# Approximate values from a learned model for possibly hypothetical materials

Compound	Method	Remark	Static dielectric constant
amorphous Si71Al12B10W7 at 2.369 g/cm³	ML-DFT (r2SCAN)	a learned potential made the glass	19.0
amorphous silicon-carbon-hydrogen (51 at.% Si, 18 at.% C and 31 at.% H, 1.996 g/cm3)	ML-DFT (r2SCAN)	a learned potential made the glass	10.7
amorphous Si66Ge34 oxynitride with 61% N	ML-DFT (r2SCAN)	a learned potential made the glass	7.8
amorphous zirconium oxynitride (N/(N+O) = 0.48)	ML-DFT (r2SCAN)	a learned potential made the glass	29.7
amorphous Sn0.46Zn0.29Zr0.25O1.71	ML-DFT (r2SCAN)	a learned potential made the glass	16.6
amorphous titanium aluminum silicon oxynitride (Al/(Ti+Al+Si) = 0.08, Si/(Ti+Al+Si) = 0.07, N/(N+O) = 0.35)	ML-DFT (r2SCAN)	a learned potential made the glass	29.9
amorphous Si79Nb21 oxynitride with 31% N	ML-DFT (r2SCAN)	a learned potential made the glass	7.7
amorphous Te0.69Ga0.18Sb0.13	ML-DFT (r2SCAN)	a learned potential made the glass	29.3
amorphous Se0.44As0.26Te0.24S0.06	ML-DFT (r2SCAN)	a learned potential made the glass	15.8
amorphous Hf0.47Ba0.42Ti0.11O1.58	ML-DFT (r2SCAN)	a learned potential made the glass	15.5
amorphous Mg80P20 oxide	ML-DFT (r2SCAN)	a learned potential made the glass	8.7
amorphous Al0.91Zr0.09Ox	ML-DFT (r2SCAN)	a learned potential made the glass	9.8
amorphous Ge0.95Al0.05O1.98	ML-DFT (r2SCAN)	a learned potential made the glass	5.67
amorphous Se0.49Sb0.24Ag0.14As0.13	ML-DFT (r2SCAN)	a learned potential made the glass	23.9
amorphous Hf0.69Sc0.18Si0.07Zr0.06O1.91	ML-DFT (r2SCAN)	a learned potential made the glass	18.4
amorphous Ti0.63In0.26Sn0.11O1.87	ML-DFT (r2SCAN)	a learned potential made the glass	23.9